Estimated by a model fitted to DFT

## β-Si3N4, As_Si-Sc_Si pair
ML-predicted HSE06 results
remark: shallow levels aren't counted
transition level for +1/0 relative to the VBM: 0.11 eV

## monoclinic HfO2 [P21/c], one Cr atom in an interstitial position immediately neighbouring Si at a site normally held by Hf
ML-estimated HSE06 results
remark: shallow levels aren't counted
location of ε(+2/+1) above the valence band edge: 2.95 eV

## α-quartz SiO2 [P3221], Sb on Si's site next to Sc on Si's site
surrogate HSE06 results
remark: shallow levels aren't counted
0/-2 thermodynamic level (from VBM): 5.58 eV

## 4H-SiC [P63mc], O on C's site next to Sc on Si's site
surrogate HSE06 results
remark: shallow levels aren't counted
+1/0 thermodynamic level (from VBM): 2.52 eV

## wurtzite ZnO, complex of one Fe atom in place of a host Zn atom and As occupying one Zn site at nearest-neighbour separation
surrogate HSE06 results
remark: shallow levels aren't counted
energy of the +3/+2 transition above the valence band top: 1.24 eV

## rutile SnO2, Be on the Sn site paired with a Si_Sn substitution
ML-HSE06 results
remark: shallow levels aren't counted
transition level for +2/+1 relative to the VBM: 0.33 eV

## θ-Al2O3, Hf-on-Al substitution and the B_Al substitutional defect on neighbouring sites
ML-estimated HSE06 results
remark: shallow levels aren't counted
ε(0/-1) − E_V: 5.53 eV

## α-quartz GeO2 [P3121], Sr_Ge-Zr_Ge pair
ML-HSE06 results
remark: shallow levels aren't counted
transition level above valence band (+1/0): 0.98 eV

## monoclinic ZrO2, extra, interstitial Ni atom beside P in place of one O atom
ML-estimated HSE06 results
remark: shallow levels aren't counted
+3/+1 thermodynamic level (from VBM): 2.36 eV

## bulk hexagonal BN, As substituting for B as a nearest neighbour of Sn at a site normally held by B
surrogate HSE06 results
remark: shallow levels aren't counted
+1/0 charge-state transition energy above the VBM: 3.35 eV

## zinc-blende ZnSe, complex of a C_Se substitution and Ca at a Zn site
ML-predicted HSE06 results
remark: shallow levels aren't counted
thermodynamic -1/-2 level above the valence band: 1.25 eV

## diamond cubic Si, one Pd atom in place of a host Si atom in the first coordination shell of substitutional Te on the Si site
surrogate HSE06 results
remark: shallow levels aren't counted
E(+1/0) − E_VBM: 0.69 eV

## β-Ga2O3, Sn on Ga's site next to interstitial C
ML-estimated HSE06 results
remark: shallow levels aren't counted
transition level above valence band (+2/+1): 2.82 eV

## wurtzite BeO, nitrogen substituting for oxygen beside boron at a beryllium site
ML-predicted HSE06 results
remark: shallow levels aren't counted
ε(+2/+1) referenced to the valence band edge: 0.37 eV

## CaF2 [Fm-3m], first-neighbour pair formed by the Al_Ca substitutional defect and a vacancy on the Ca sublattice
estimated HSE06 results
remark: shallow levels aren't counted
transition level above valence band (-1/-3): 9.26 eV

## bixbyite Sc2O3, C atom occupying a Sc site next to a Li interstitial
ML-estimated HSE06 results
remark: shallow levels aren't counted
E(+3/+2) − E_VBM: 0.31 eV

## rutile TiO2, F on O's site next to Li on Ti's site
surrogate HSE06 results
remark: shallow levels aren't counted
location of ε(0/-2) above the valence band edge: 0.84 eV

## wurtzite AlN, single N vacancy next to the As_N substitutional defect
estimated HSE06 results
remark: shallow levels aren't counted
transition level above valence band (0/-1): 4.46 eV

## rhombohedral perovskite LaAlO3, complex of iron replacing a lanthanum atom and titanium in place of one aluminum atom
ML-estimated HSE06 results
remark: shallow levels aren't counted
-1/-2 ionization level above the VBM: 4.83 eV

## wurtzite GaN, Cd on Ga's site next to Zn on Ga's site
ML-predicted HSE06 results
remark: shallow levels aren't counted
transition level above valence band (+1/0): 0.08 eV